Surrogate-model predictions

We ran ML-HSE06 on O_i-Ga_C in 3C-SiC (F-43m, No. 216) and found that its E_bind for E_F at the VBM (energy released on pairing) is 1.03 eV.
When Ba on Al's site next to P on Al's site in α-Al2O3 (R-3c) is calculated with surrogate HSE06 (remark: shallow levels aren't counted), the charge-state transition level (2+/1+) referenced to the VBM is 0.83 eV.
When Re on Hf's site next to Te on O's site in HfO2 (Pca21) is calculated with estimated HSE06, the E_bind for E_F at the CBM (energy released on pairing) is 0.52 eV.
We ran ML-HSE06 on the complex formed by a K atom occupying a Zn lattice site and a Ge atom occupying a Zn lattice site in wurtzite zinc(II) oxide and found that its E_bind for E_F at the VBM (energy released on pairing) is 0.76 eV.